Output of a DFT surrogate for known or invented materials (not first-principles results):

Q: What does ML-r2SCAN meta-GGA give for amorphous CoZrCa (atomic ratio Co:Zr:Ca = 41:32:27) (remark: a learned potential made the glass)?
A: The formation energy is 0.11 eV/atom.

Q: What does ML-r2SCAN meta-GGA give for amorphous Ca56Ti23Mg21 (remark: a learned potential made the glass)?
A: The density is 2.08 g/cm³.

Task: estimate the ML-r2SCAN with HSE06 band edges result for Mn on O's site in Ra3CaO4 (C2/m) (in the growth that favours it most) (remark: further charges may be stable).
Answer: formation energy with Fermi level in mid gap 1.36 eV

Q: What does ML-r2SCAN meta-GGA give for the (331) facet of potassium lithium molybdenum selenide (K$_4$Li$_4$Mo$_3$Se$_7$) (No. 225)?
A: The surface energy is 0.29 J/m².

Task: estimate the ML-r2SCAN+rVV10 result for the ZrO$_2$ (111) (Fm-3m)/ZnTe (110) (F-43m) interface (remark: this method failed a lab check).
Answer: work of separation 0.37 J/m²

Task: estimate the ML-r2SCAN+rVV10 result for NaCuIn$_2$Te$_2$S$_2$ (No. 5).
Answer: mean lattice thermal conductivity with one isotope of each element at 300 K by the Boltzmann equation in r2SCAN 1.67 W/(m K)

Q: What does ML-r2SCAN meta-GGA give for nickel iron germanide (Ni$_5$Fe$_6$Ge) (No. 71)?
A: The plasma frequency is 5.20 eV.

Task: estimate the ML-r2SCAN meta-GGA result for intermetallic Sr$_2$AuIn (No. 11).
Answer: plasma frequency 2.93 eV

Q: What does an ML model of the study of a defect (r2SCAN+rVV10, against HSE06's band edges) give for the Cl interstitial in CuHg$_2$Be$_2$GaTe$_6$ (No. 17) (remark: further charges may be stable)?
A: The defect's formation energy in mid-gap, under the growth that favours it is 2.21 eV.

Q: What does ML-r2SCAN meta-GGA give for tantalum gallium carbide (Ta$_4$Ga$_2$C) (No. 12)?
A: The resistivity at 300 K is 26.8 μΩ cm.

Q: What does ML-r2SCAN meta-GGA give for HfB$_2$ on top of diamond (001)?
A: The interface energy is 4.64 J/m².

Q: What does an ML model of the study of a defect (r2SCAN, against HSE06's band edges) give for Cu on the Mg site in calcium magnesium oxide (Ca$_2$MgO$_3$) (No. 164) (remark: further charges may be stable)?
A: The defect's formation energy in mid-gap, under the growth that favours it is 0.51 eV.

Q: What does ML-r2SCAN+rVV10 give for C$_{19}$H$_{15}$FO$_2$ (No. 2)?
A: The formation energy is -0.14 eV per atom.

Task: estimate the ML-HSE06 + spin-orbit coupling result for GaAs0.5625P0.4375/In0.8125Al0.1875P on GaAs(001) (remark: this method failed a lab check).
Answer: electron barrier from the first layer into the second -0.13 eV

Task: estimate the ML-r2SCAN+rVV10 result for amorphous 66.3PbO·18.3Nb2O5·15.4SrO (remark: a learned potential made the glass).
Answer: formation energy -2.21 eV/atom

Q: What does ML-HSE06 hybrid DFT give for barium actinium antimonide (Ba$_3$AcSb$_3$) (No. 9)?
A: The estimated band gap is 1.10 eV.

Task: estimate the ML-r2SCAN+rVV10 with HSE06 band edges result for Ti (10-10) (P6$_3$/mmc) on top of Rb$_2$O (111) (Fm-3m) (remark: this method failed a lab check).
Answer: electron barrier 1.98 eV

Q: What does ML-r2SCAN meta-GGA give for chromium vanadium selenide (Cr$_2$V$_4$Se$_9$) (No. 15)?
A: The bulk modulus is 72 GPa.

Task: estimate the ML-r2SCAN meta-GGA result for cesium yttrium silver telluride (CsY$_2$Ag$_3$Te$_5$) (No. 63).
Answer: bulk modulus 34.8 GPa

Q: What does ML-r2SCAN+U give for mercury zinc fluoride (HgZnF$_4$) (No. 14)?
A: The hole mass is 3.05 m_e.

Task: estimate the ML-r2SCAN meta-GGA result for Sc2PtIn (P4/mmm).
Answer: formation energy -0.91 eV per atom

Task: estimate the ML-r2SCAN with hybrid band edges result for the Hf$_{0.7}$Nb$_{0.3}$O$_{2.15}$/GaN interface (remark: a learned potential made the glass; this method failed a lab check).
Answer: electron barrier 1.22 eV

Task: estimate the ML-r2SCAN with HSE06 band edges result for Au3Cu on GaN(10-10) (remark: this method failed a lab check).
Answer: electron barrier 1.38 eV

Task: estimate the ML-r2SCAN meta-GGA result for K$_3$ErSi$_3$O$_8$(OH)$_2$ (No. 14).
Answer: hole mass 16.3 m_e